Please note that all values here are machine-learned estimates of the indicated method's results, not actual calculations or measurements. Some random noise has been added.

The ML-estimated HSE06 defect-defect binding energy for an added Au atom on top of the layer and a single Ta atom replacing Mo on neighbouring sites in monolayer MoS2 (remark: all defects neutral) is 0.95 eV.
With ML-estimated HSE06, the binding energy (positive if they attract) (between neutral defects) for a nearest-neighbor Sr_Ca–Pt_i pair in CaF2 (Fm-3m, #225) is 0.98 eV.
Based on ML-estimated HSE06, the binding energy (neutral defects, positive = bound) for a pair made of aluminum-site hafnium and interstitial boron in wurtzite aluminum nitride is estimated at about 1.0 eV.
The predicted association energy (positive means attraction) for neutral defects for a nitrogen–selenium defect pair (N_i–Se_O) in zinc oxide, using ML-estimated HSE06, is -0.3 eV.
The table lists the ML-estimated HSE06 association energy (isolated defects minus complex) for neutral pair from neutral constituents for the Mo_{i}–Cl_{O} complex in zinc oxide (ZnO) as -0.9 eV.
Method: ML-estimated HSE06; property: pairing energy (neutral pair from neutral constituents, positive = bound); structure: a P–Au defect pair (P_{In}–Au_{Ga}) in CuAu-I ordered InGaAs2 (P-4m2, #115, atomically ordered alloy); value: about 1.3 eV.
ML-estimated HSE06 puts the neutral-state binding energy for monolayer MoTe2 with a single Si atom replacing Mo sitting right next to one Re atom in place of a host Te atom at 2.3 eV.
Note that the ML-estimated HSE06 complex binding energy (energy cost of separating the pair) for neutral defects for chlorine at an interstitial site complexed with a substitutional antimony impurity at the arsenic site in zinc blende GaAs is 0.2 eV.
The ML-estimated HSE06 prediction for the binding energy E_b for neutral defects (positive = bound) of the Zn_Ga–Pd_i complex in 3C-gallium monophosphide is about 1.64 eV.
The ML-estimated HSE06 number for the binding energy of the complex (positive if bound) for neutral pair from neutral constituents of an Ag–Ni defect pair (Ag_i–Ni_B) in zincblende BN is 2.5 eV.
For P_Sb-Ru_i in gallium antimonide, we find the ML-estimated HSE06 Eb for neutral pair from neutral constituents (energy cost of separating the pair) to be 0.3 eV.
For the pair binding energy (neutral defects, positive means attraction) of a pair made of substitutional As on the O site and Co in an interstitial position in ordered Hf0.5Zr0.5O2 (Pc, monoclinic, ordered mixed crystal), ML-estimated HSE06 yields 2.9 eV.
